Estimates, from a fitted model

Columns: ML-estimated lattice constant a [nm]; ML-estimated Debye temperature θ_D [K]; ML-estimated melting point [kelvin]
HoTlRh (P-62m): 0.764 196 1400
Yb2InSi2 (P4/mbm): 0.677 245 1500
C1 Ce1 Co2 P2 (P4/mmm): 0.4265 442 1600
Cs4 I6 Zn1 (R-3c): 1.240 98.4 780
Ca5 Ce1 (P6/mmm): 0.769 202 980
TiB2N2 (P4/mbm): 0.4367 958 2100
La1 Os2 Sb2 (I4/mmm): 0.4403 233 1900
K3Na3Fe2F12 (Ia-3d): 1.046 374 1000